amorphous Sb7Si11Se82 | ML-r2SCAN+D3 (remark: a learned potential made the glass) | formation energy E_f -0.10 eV/atom
ScNi in contact with AlGaN₂(0001̄) | ML-r2SCAN with HSE06 band edges (remark: this method failed a lab check) | Schottky barrier Φn 1.13 eV
(110)-oriented Sn₂Cu₂Y surface (space group C2/m) | ML-r2SCAN | E_vac − EF 3.76 eV
Al₂In₃Ca₂ (space group C2/m) | ML-r2SCAN | predicted bandgap energy 0.00 eV